Estimated by a model fitted to DFT

surrogate r2SCAN+rVV10 predicts that a film of CaCu5-type ThIr₅(101̄0) on δ-Ni₂Si(100) has an ideal work of separation (W_sep) of 4.04 J/m^2. surrogate r2SCAN+rVV10 predicts that a film of hexagonal Ta₅N₆(0001) on cubic LaZn(110) has an ideal work of separation (W_sep) of 2.53 J/m^2. surrogate r2SCAN+rVV10 predicts that Im-3m Ta(111) on P63/mmc NbSe2(0001) has an ideal work of separation (W_sep) of 2.55 J/m^2. surrogate r2SCAN+rVV10 gives a film of tetragonal ZrAl₃(001) on cubic GaN(100) (remark: this method failed a lab check: work of separation) an ideal work of separation (W_sep) of 4.1 J/m^2.